Take the ML-estimated bulk modulus of Ni2SnO4 (Pnma) to be 240 GPa.

The ML-estimated polycrystalline bulk modulus of Pb3MgTa2O9 is close to 109 gigapascals.

ML-estimated bulk modulus (Al0.15Ga0.85PO4): 44.9 GPa

ML-estimated bulk modulus of Im-3 NdSi12Os4 at 300 K: 193 GPa

ML-estimated polycrystalline bulk modulus of V0.6Nb0.4C at 300 K: 300 GPa

The ML-estimated bulk modulus K of Sr2NiFePO3 is 90 GPa.

<!-- F2RhYb2 ML-estimated volume modulus: 90 GPa -->

Table 1. Selected properties of Mg0.76Li0.24. ML-estimated bulk modulus: 33.8 GPa